Predictions of a model fitted to DFT (not calculations)

With ML-r²SCAN, we obtain for Au2TlSb2 (space group C2/m) an energy of formation of -0.05 eV per atom.
Calculations on C<sub>10</sub>H<sub>13</sub>Cl<sub>3</sub>As<sub>4</sub>Fe (space group R3m, #160) with ML-r2SCAN+rVV10 yield an energy of formation of -0.13 eV per atom.
With ML-HSE, we obtain for melt-quenched amorphous (SiO<sub>2</sub>)<sub>0.611</sub>(Al<sub>2</sub>O<sub>3</sub>)<sub>0.229</sub>(Y<sub>2</sub>O<sub>3</sub>)<sub>0.16</sub> (remark: a learned potential made the glass) a predicted gap with tail states of 5.69 eV.
With ML-r²SCAN, we obtain for Mn3Cr6B19Pt3 (space group Cmcm) a predicted band gap of 0.00 eV.